At the ML-r2SCAN, quasi-harmonic to first order level, Ca2Sc2AlRu3 in #227 shows an α_V/3 at 300 K (r2SCAN) of 10.4 10⁻⁶/K.
At the ML-r²SCAN level, Sc5Ti3Sb8 in R-3m shows an orientation-averaged linear expansion coefficient α(300 K) of 10.9 10⁻⁶/K.
According to ML-r2SCAN, quasi-harmonic to first order, Sc3Mg3PdPt2 in P-62m has an α_V/3 at 300 K (r2SCAN) of 12.9 10⁻⁶/K.
According to ML-r2SCAN, quasi-harmonic to first order, Cd2GeO4 in #227 has an α_V/3 at 300 K (r2SCAN) of 7.1 10⁻⁶/K.
According to ML-r²SCAN, Ta5Re3 in Im-3m has an orientation-averaged linear expansion coefficient α(300 K) of 5.0 10⁻⁶/K.
At the ML-r²SCAN level, Ca6CrTe2 in #189 shows an orientation-averaged linear expansion coefficient α(300 K) of 19.1 10⁻⁶/K.
At the ML-r2SCAN, quasi-harmonic to first order level, C12H5N5O2S6 in P-1 shows an α_V/3 at 300 K (r2SCAN) of 21.3 10⁻⁶/K.
According to ML-r2SCAN, quasi-harmonic to first order, ZrTa7N12 in #6 has an α_V/3 at 300 K (r2SCAN) of 6.1 10⁻⁶/K.
According to ML-r²SCAN, ScNiB4 in #55 has an orientation-averaged linear expansion coefficient α(300 K) of 7.4 10⁻⁶/K.
According to ML-r2SCAN, quasi-harmonic to first order, InAsO4 in #14 has an α_V/3 at 300 K (r2SCAN) of 5.0 10⁻⁶/K.
At the ML-r2SCAN, quasi-harmonic to first order level, YCu3HgPd10 in #129 shows an α_V/3 at 300 K (r2SCAN) of 13.5 10⁻⁶/K.
At the ML-r²SCAN level, YPd2Ge2 in I4/mmm shows an orientation-averaged linear expansion coefficient α(300 K) of 12.9 10⁻⁶/K.
According to ML-r2SCAN, quasi-harmonic to first order, ScSi in Fm-3m has an α_V/3 at 300 K (r2SCAN) of 9.3 10⁻⁶/K.
At the ML-r²SCAN level, MgFe12B6 in #166 shows an orientation-averaged linear expansion coefficient α(300 K) of 9.1 10⁻⁶/K.
At the ML-r2SCAN, quasi-harmonic to first order level, Y2Pt2Bi in #127 shows an α_V/3 at 300 K (r2SCAN) of 12.9 10⁻⁶/K.
At the ML-r2SCAN+U level, BaSrLuBiO6 in #7 shows an orientation-averaged linear expansion coefficient α(300 K) of 8.7 10⁻⁶/K.
At the ML-r²SCAN level, Sc2Ge2O7 in #12 shows an orientation-averaged linear expansion coefficient α(300 K) of 2.5 10⁻⁶/K.
According to ML-r2SCAN, quasi-harmonic to first order, SnTi2O6 in #14 has an α_V/3 at 300 K (r2SCAN) of 6.3 10⁻⁶/K.
According to ML-r²SCAN, Pt3IrO8 in #71 has an orientation-averaged linear expansion coefficient α(300 K) of 3.7 10⁻⁶/K.
At the ML-r²SCAN level, Mg2BeCdTe4 in #2 shows an orientation-averaged linear expansion coefficient α(300 K) of 6.9 10⁻⁶/K.
According to ML-r2SCAN+rVV10, quasi-harmonic to first order, Y4IrTe2S in #10 has an α_V/3 at 300 K (r2SCAN) of 10.7 10⁻⁶/K.
According to ML-r2SCAN, quasi-harmonic to first order, Ag3Ni2Tl4 in P-3m1 has an α_V/3 at 300 K (r2SCAN) of 26.0 10⁻⁶/K.
At the ML-r2SCAN+rVV10, quasi-harmonic to first order level, CsCuS3 in #88 shows an α_V/3 at 300 K (r2SCAN) of 26.7 10⁻⁶/K.
According to ML-r2SCAN+rVV10, quasi-harmonic to first order, Cd3V2Se8 in #166 has an α_V/3 at 300 K (r2SCAN) of 14.6 10⁻⁶/K.
At the ML-r2SCAN, quasi-harmonic to first order level, ordered Cs1.5Na0.5WS4 in #2 shows an α_V/3 at 300 K (r2SCAN) of 29.2 10⁻⁶/K.
According to ML-r2SCAN+rVV10, quasi-harmonic to first order, Hf3GeTe4 in #160 has an α_V/3 at 300 K (r2SCAN) of 10.6 10⁻⁶/K.
According to ML-r2SCAN, quasi-harmonic to first order, ordered Rb1.5K0.5AgFeF6 in #160 has an α_V/3 at 300 K (r2SCAN) of 27.7 10⁻⁶/K.
According to ML-r²SCAN, YTi3N4 in #221 has an orientation-averaged linear expansion coefficient α(300 K) of 9.8 10⁻⁶/K.
At the ML-r2SCAN+rVV10, quasi-harmonic to first order level, CuIn2PS2 in #119 shows an α_V/3 at 300 K (r2SCAN) of 6.9 10⁻⁶/K.
According to ML-r²SCAN, La3Ta2O6 in #139 has an orientation-averaged linear expansion coefficient α(300 K) of 7.6 10⁻⁶/K.
According to ML-r2SCAN, quasi-harmonic to first order, antiperovskite Ce3InC has an α_V/3 at 300 K (r2SCAN) of 8.8 10⁻⁶/K.
At the ML-r2SCAN, quasi-harmonic to first order level, Na9Pa2Mo3Br2O19 in P21 shows an α_V/3 at 300 K (r2SCAN) of 17.9 10⁻⁶/K.